Surrogate-model predictions

## 4H-silicon carbide (No. 186), nearest-neighbor Se_Si–B_Si pair
ML-predicted DFT-HSE06 results
complex binding energy for B_Si[−1] + Se_Si[0] ⇌ (B_Si–Se_Si)[−1] (isolated defects minus complex): 0.26 eV

## wurtzite aluminum nitride, nearest-neighbor O_N–Mn_Al pair
ML-predicted DFT-HSE06 results
complex binding energy for Mn_Al[−1] + O_N[0] ⇌ (Mn_Al–O_N)[−1] (isolated defects minus complex): 0.99 eV

## m-hafnium oxide, nearest-neighbor Se_O–In_Hf pair
surrogate DFT-HSE06 results
complex binding energy for In_Hf[−1] + Se_O[+2] ⇌ (In_Hf–Se_O)[+1] (isolated defects minus complex): 1.02 eV

## sinoite (disilicon dinitride oxide), nearest-neighbor F_N–Cl_O pair
ML-predicted DFT-HSE06 results
complex binding energy for Cl_O[+1] + F_N[0] ⇌ (Cl_O–F_N)[+1] (isolated defects minus complex): 0.8 eV

## tetragonal SrTiO3 (I4/mcm), As on O's site next to interstitial F
ML-predicted DFT-HSE06 results
complex binding energy for As_O[−1] + Fᵢ[−1] ⇌ (As_O–Fᵢ)[−2] (isolated defects minus complex): 0.22 eV

## diamond cubic silicon, nearest-neighbor Siᵢ–Feᵢ pair
ML-estimated DFT-HSE06 results
complex binding energy for Feᵢ[+1] + Siᵢ[0] ⇌ (Feᵢ–Siᵢ)[+1] (isolated defects minus complex): 1.25 eV

## rhombohedral perovskite lanthanum aluminate, nearest-neighbor Mg_La–Ga_Al pair
ML-estimated DFT-HSE06 results
complex binding energy for Fermi energy at the valence band edge (isolated defects minus complex): 0.17 eV

## β-silicon nitride, nearest-neighbor Hᵢ–Zr_Si pair
ML-DFT-HSE06 results
complex binding energy for Zr_Si[−2] + Hᵢ[−1] ⇌ (Zr_Si–Hᵢ)[−3] (isolated defects minus complex): -0.15 eV

## rutile tin dioxide, nearest-neighbor Crᵢ–V_O pair
estimated DFT-HSE06 results
complex binding energy for neutral defects (isolated defects minus complex): 1.13 eV

## hexagonal La2O3 (P-3m1), As on La's site next to interstitial O
surrogate DFT-HSE06 results
complex binding energy for neutral defects (isolated defects minus complex): 1.98 eV

## wurtzite GaN (P63mc), Ge on Ga's site next to interstitial Na
ML-DFT-HSE06 results
complex binding energy for neutral defects (isolated defects minus complex): -0.36 eV

## monoclinic zirconia (No. 14), nearest-neighbor V_Zr–Sn_Zr pair
estimated DFT-HSE06 results
complex binding energy for Fermi level at the host's own trapped hole's level (isolated defects minus complex): 0.03 eV

## monoclinic gallium oxide, nearest-neighbor Mn_Ga–Mg_Ga pair
ML-predicted DFT-HSE06 results
complex binding energy for Fermi energy at the conduction band edge (isolated defects minus complex): -0.47 eV

## CuAu-I ordered In₀.₅Ga₀.₅As, nearest-neighbor Nb_In–La_In pair, ordered alloy structure
estimated DFT-HSE06 results
complex binding energy for neutral defects (isolated defects minus complex): 0.1 eV

## zinc blende gallium antimonide (No. 216), nearest-neighbor V_Sb–Fe_Ga pair
surrogate DFT-HSE06 results
complex binding energy for neutral defects (isolated defects minus complex): 1.22 eV

## zinc blende boron nitride, nearest-neighbor Mo_B–F_N pair
ML-DFT-HSE06 results
complex binding energy for Fermi energy at mid-gap (isolated defects minus complex): 1.24 eV

## theta-alumina, nearest-neighbor V_O–P_Al pair
surrogate DFT-HSE06 results
complex binding energy for P_Al[0] + V_O[0] ⇌ (P_Al–V_O)[0] (isolated defects minus complex): 1.17 eV

## wurtzite zinc oxide, nearest-neighbor Crᵢ–F_O pair
estimated DFT-HSE06 results
complex binding energy for F_O[+1] + Crᵢ[+1] ⇌ (F_O–Crᵢ)[+2] (isolated defects minus complex): -0.53 eV

## zircon-type hafnium silicate, nearest-neighbor Naᵢ–Ba_Si pair
ML-predicted DFT-HSE06 results
complex binding energy for neutral defects (isolated defects minus complex): 5.69 eV

## HfZrO4 (Pc), Ca on Zr's site next to Mg on Hf's site, an ordered alloy
estimated DFT-HSE06 results
complex binding energy for Fermi energy at mid-gap (isolated defects minus complex): -0.53 eV

## zinc-blende InP (F-43m), Sr on In's site next to a vacancy of P
surrogate DFT-HSE06 results
complex binding energy for Sr_In[−1] + V_P[+1] ⇌ (Sr_In–V_P)[0] (isolated defects minus complex): 1.06 eV

## alpha-quartz silica, nearest-neighbor K_Si–C_O pair
ML-DFT-HSE06 results
complex binding energy for C_O[+2] + K_Si[0] ⇌ (C_O–K_Si)[+2] (isolated defects minus complex): 8.33 eV

## cubic boron arsenide, nearest-neighbor Crᵢ–As_B pair
ML-predicted DFT-HSE06 results
complex binding energy for As_B[+1] + Crᵢ[0] ⇌ (As_B–Crᵢ)[+1] (isolated defects minus complex): 0.69 eV

## zinc blende aluminum arsenide (No. 216), nearest-neighbor Mnᵢ–Si_Al pair
ML-estimated DFT-HSE06 results
complex binding energy for Si_Al[+1] + Mnᵢ[0] + e⁻ ⇌ (Si_Al–Mnᵢ)[0] (isolated defects minus complex): 0.34 eV

## carbon (No. 227), nearest-neighbor Cuᵢ–Be_C pair
estimated DFT-HSE06 results
complex binding energy for Be_C[−2] + Cuᵢ[+1] ⇌ (Be_C–Cuᵢ)[−1] (isolated defects minus complex): 3.87 eV

## bixbyite indium oxide (No. 206), nearest-neighbor V_O–Lu_In pair
ML-estimated DFT-HSE06 results
complex binding energy for Lu_In[0] + V_O[+2] ⇌ (Lu_In–V_O)[+2] (isolated defects minus complex): -0.15 eV

## diamond-cubic germanium, nearest-neighbor Liᵢ–Bi_Ge pair
ML-predicted DFT-HSE06 results
complex binding energy for neutral defects (isolated defects minus complex): 0.06 eV

## ceria (CeO2) (Fm-3m), As on O's site next to Ta on Ce's site
ML-predicted DFT-HSE06 results
complex binding energy for As_O[+5] + Ta_Ce[+1] ⇌ (As_O–Ta_Ce)[+6] (isolated defects minus complex): 0.43 eV

## IGZO (No. 10), nearest-neighbor La_Ga–B_In pair, ordered alloy structure
surrogate DFT-HSE06 results
complex binding energy for B_In[0] + La_Ga[0] ⇌ (B_In–La_Ga)[0] (isolated defects minus complex): 0.61 eV

## anatase TiO2 (I41/amd), N on O's site next to Zr on Ti's site
estimated DFT-HSE06 results
complex binding energy for Fermi level at the host's own trapped hole's level (isolated defects minus complex): -0.18 eV

## rock salt magnesium oxide, nearest-neighbor Sn_Mg–Sc_Mg pair
estimated DFT-HSE06 results
complex binding energy for Sc_Mg[0] + Sn_Mg[−1] + e⁻ ⇌ (Sc_Mg–Sn_Mg)[−2] (isolated defects minus complex): 0.84 eV